Machine-learning estimates, not calculations

theta-alumina, defect pair of an Al vacancy and an interstitial Cu atom | estimated HSE06 hybrid DFT | binding energy for (V(Al)-Cu(i))^0 formed from V(Al)^2- + Cu(i)^2+ (positive if bound) 4.54 eV
2H-MoS2 (space group P63/mmc), Li on Mo's site next to Y on Mo's site | estimated HSE06 hybrid DFT | binding energy for neutral pair from neutral constituents (positive if bound) 1.25 eV
α-quartz silica (space group No. 154), defect pair of a Ba-on-Si substitution and a F-on-O substitution | surrogate HSE06 hybrid DFT | binding energy for (Ba(Si)-F(O))^+ formed from Ba(Si)^0 + F(O)^+ (positive if bound) 2.62 eV
cassiterite (tin dioxide), defect pair of a N-on-O substitution and an interstitial Co atom | ML-predicted HSE06 hybrid DFT | binding energy for (N(O)-Co(i))^+ formed from N(O)^0 + Co(i)^+ (positive if bound) 1.06 eV